Calculated results with some random noise added

| Formula | Case | Theory | Binding energy (attraction positive) for Al_Hf(-1) + Ti_Hf(-2) → Al_Hf–Ti_Hf(-3) [eV] |
|---|---|---|---|
| ferroelectric orthorhombic HfO2 | single Al atom replacing Hf adjacent to one Ti atom in place of a host Hf atom | approximate HSE06 | -0.03 |